Machine-learning estimates, not calculations

sapphire (Al2O3), La in place of one Al atom paired with interstitial Cr | ML-estimated HSE06 (remark: shallow levels aren't counted) | +3/+2 thermodynamic level (from VBM): 1.73 eV
InGaZnO4 (space group P2/m), interstitial Mn diffusion, ordered crystalline, charge +4 | estimated HSE06 | migration barrier: 1.52 eV
c-Si, Cu at an interstitial site directly beside Cl at an interstitial site | surrogate HSE06 (remark: shallow levels aren't counted) | transition level above valence band (+1/0): 0.7 eV
3C-SiC, Bi atom occupying a C site next to interstitial H | estimated HSE06 (remark: shallow levels aren't counted) | E(+2/0) − E_VBM: 1.22 eV
alpha-quartz SiO2, As on O's site next to Hf on Si's site | surrogate HSE06 | binding energy of the complex formed via As_O(-1) + Hf_Si(0) → As_O–Hf_Si(-1): 0.42 eV
ZnS (space group F-43m), Sn migration by the vacancy mechanism, zinc-blende, on Zn's site, paired with a vacancy of Zn, charge -2 | surrogate HSE06 | migration energy: 1.58 eV
monoclinic HfO2, Na_i defect immediately neighbouring I occupying one O site | ML-estimated HSE06 (remark: shallow levels aren't counted) | +4/+2 thermodynamic level (from VBM): 0.95 eV
baddeleyite (zirconium dioxide), Zr-site In complexed with vanadium at an interstitial site | ML-hybrid DFT (HSE06) (remark: shallow levels aren't counted) | E(+2/+1) - E_VBM: 2.54 eV